Estimates, from a fitted model

Columns: ML-estimated band gap [eV]; ML-estimated energy of formation [eV/atom]; ML-estimated Debye temperature Θ_D [kelvins]; ML-estimated polycrystalline bulk modulus [GPa]
AgBa2Ga0.92In0.08Te4 is 1.2 -1.16 171 32.1
GeBiBS4 is 1.9 -0.45 219 27.1
Cu2ZnSn0.8Si0.2S4 is 1.7 -0.61 317 76
Ag2P2PtSe6 is 1.4 -0.26 164 31.6
MgO6N2 is 4.7 -0.97 355 28.0
HgGa4P4S is 1.9 -0.50 336 81
Nb6Ga3B3TeO26 is 3.5 -2.57 477 145
SrBa2AlN3 is 1.6 -0.97 269 65
CsGdCuSe2.85Te0.15 is 1.5 -1.44 179 32.4
TlLuS2 is 1.9 -1.63 205 52
Zn0.8Mg0.2As2 is 1.2 -0.28 287 55
Sr3Ce1.4Ti0.6O5F4 is 3.4 -3.79 377 90
CaS0.9O0.1 is 4.4 -2.50 433 65
tetragonal LiCuHgGeS4 [I-4, #82] is 1.7 -0.61 267 62
Ga1.95Fe0.05O3 [C2/m] is 4.4 -2.24 558 193
Sn4Bi2Te7 is 0.23 -0.30 160 34.8
triclinic TlCo2I7 [P-1, #2] is 2.2 -0.37 109 14.0
As3S2ClO11 is 4.9 -1.34 274 24.4
LaGeTaO6 is 4.4 -2.98 417 141
orthorhombic Cs4Ir2Cl10O [Pbca, #61] is 1.3 -1.46 125 13.1
Rb1.54Cu1.01Ti6.99O16 is 2.3 -3.01 502 128
RbZn2Cl5 is 5.8 -1.68 176 14.7
NaIn0.93Fe0.07O2 is 3.1 -1.89 451 109
Ca2Al3NdO8 is 6.1 -3.52 562 121